OsSb2(010) (Pnnm)/ThO2(111) (Fm-3m) heterostructure, lattice match 2 by ML-r2SCAN+rVV10 with HSE06 band edges => valence offset (film less substrate) 2.15 eV
Fm-3m LiF(100) on Fddd Ag2SO4(001) by ML-r2SCAN+rVV10 with HSE06 band edges => valence offset (film less substrate) -2.94 eV
P4/nmm BiOI(001) on C2/m Ga4GeO8(001) by ML-r2SCAN+rVV10 with HSE06 band edges => valence offset (film less substrate) 2.03 eV
HfO2(001) (P4_2/nmc)/PdP2O6(010) (Pmna) heterostructure, lattice match 2 by ML-r2SCAN+rVV10 with HSE06 band edges => valence offset (film less substrate) 0.22 eV
I41/amd HfSiO4(101) on Pnma SrZrO3(010) by ML-r2SCAN+rVV10 with HSE06 band edges => valence offset (film less substrate) -0.46 eV
Sb2Te2Se(0001) (R-3m)/CaZrO3(010) (Pnma) heterostructure by ML-r2SCAN+rVV10 with HSE06 band edges => valence offset (film less substrate) 2.02 eV
Mg3Sb2(0001) (P-3m1)/NbO2(100) (I4_1/a) heterostructure by ML-r2SCAN+rVV10 with HSE06 band edges => valence offset (film less substrate) 1.05 eV
Cs2Se3(010) (Cmc2_1)/HfO2(001) (P4_2/nmc) heterostructure by ML-r2SCAN+rVV10 with HSE06 band edges => valence offset (film less substrate) 3.41 eV
F-43m BP(110) on Pmna PdP2O6(010) by ML-r2SCAN+rVV10 with HSE06 band edges => valence offset (film less substrate) 1.18 eV
SiO2(001) (P4_12_12)/CdZnTe2(100) (P-4m2) [zincblende (110)] heterostructure by ML-r2SCAN+rVV10 with HSE06 band edges => valence offset (film less substrate) -3.56 eV
CsICl2(01-12) (R-3m)/CdTe(110) (F-43m) heterostructure by ML-r2SCAN+rVV10 with HSE06 band edges => valence offset (film less substrate) -1.63 eV
Pbam Ca2SnO4(010) on P42/mnm TiO2(100) by ML-r2SCAN+rVV10 with HSE06 band edges => valence offset (film less substrate) -0.45 eV